Machine-learning estimates, not calculations

According to estimated HSE06, Al on C's site next to Se on C's site in cubic diamond (C) has a stabilization energy of the pair in Al_C(-1) + Se_C(+2) → Al_C–Se_C(+1) of 2.48 eV. At the ML-predicted HSE06 level, Be in place of one Si atom next to Sn in place of one Si atom in beta-Si3N4 shows a neutral binding energy of 0.45 eV.